Crystal, Space group, Case, Functional, Remark, Result
SrHBr(001) [P4/nmm]/6H SiC(0001)B heterostructure, -, -, ML-r2SCAN+rVV10 with HSE06 band edges, -, valence offset (film less substrate) -1.49 eV
C30H48O2, P-1, -, ML-r2SCAN+rVV10, -, hole mass 11.5 m_e
AlAs/InAlP (In content 18.75%) heterojunction on a (001) InAs substrate, -, -, ML-HSE06 + spin-orbit coupling, this method failed a lab check, hole barrier from the first layer into the second 0.15 eV
Y2Mg3SnAl4, P-4m2, -, ML-r2SCAN meta-GGA, -, formation energy -0.26 eV per atom
amorphous La0.38Si0.36Sc0.26OxNy (N/(N+O) = 0.31), -, -, ML-HSE06 hybrid DFT, a learned potential made the glass, estimated gap with tail states 3.98 eV
C2/m MgV2O6(001) on Fm-3m BaF2(111), -, -, ML-r2SCAN+rVV10 with HSE06 band edges, -, valence offset (film less substrate) 2.18 eV
Mg2SnSiP4, I-4, "Li on Mg's site, in the growth that favours it most", ML-r2SCAN with HSE06 band edges, further charges may be stable, formation energy with Fermi level in mid gap 0.65 eV
amorphous B6Nb20Pd4Ta70, -, -, ML-r2SCAN meta-GGA, a learned potential made the glass, density 14.15 g/cm³